Estimated by a model fitted to DFT

| compound | functional | remark | work of separation per unit area [J m-2] |
|---|---|---|---|
| Ag2ZnSnS4(001)/SiO2(001) (P43212) | ML-estimated r2SCAN+rVV10 | - | 1.12 |
| Ni3Si(100)/AgCuS(010) | ML-estimated r2SCAN+rVV10 | this method failed a lab check: work of separation | 3.13 |
| ZrTe(11-20)/Sc5Si3(0001) | ML-estimated r2SCAN+rVV10 | - | 2.05 |
| Ti2GaN(0001)/VN(100) | ML-estimated r2SCAN+rVV10 | - | 4.39 |
| Pa(110)/NiSb(10-10) | ML-estimated r2SCAN+rVV10 | - | 2.88 |
| Pm-3m PrHg(110) on Pm-3m LaMg(100) | ML-estimated r2SCAN+rVV10 | - | 1.61 |
| Pm-3m ScPt(110) on Cmc21 Ca3Ti2O7(100) | ML-estimated r2SCAN+rVV10 | this method failed a lab check: work of separation | 1.66 |
| Pt(110)/ThN(111) | ML-estimated r2SCAN+rVV10 | - | 5.55 |
| TiSi2(010) (Fddd)/Au(100) | ML-estimated r2SCAN+rVV10 | - | 2.81 |
| CaAgP(10-10)/monoclinic ZrO2(110) | ML-estimated r2SCAN+rVV10 | - | 1.27 |
| I4/mcm Ta2Si(112) on P6322 BaAl2O4(10-10) | ML-estimated r2SCAN+rVV10 | this method failed a lab check: work of separation | 2.52 |
| InGaSb2(100) [zincblende (110)]/SrS(100) | ML-estimated r2SCAN+rVV10 | - | 0.46 |
| Fm-3m La(111) on P63/mmc LiO(10-12) | ML-estimated r2SCAN+rVV10 | this method failed a lab check: work of separation | 7.99 |
| I41/amd ScVO4(101) on Pbam Bi2Al4O9(100) | ML-estimated r2SCAN+rVV10 | - | 0.73 |
| LiGa(111)/V3Ge(111) | ML-estimated r2SCAN+rVV10 | - | 2.29 |
| Ni2Ge(001)/ZrIr3(100) | ML-estimated r2SCAN+rVV10 | - | 4.47 |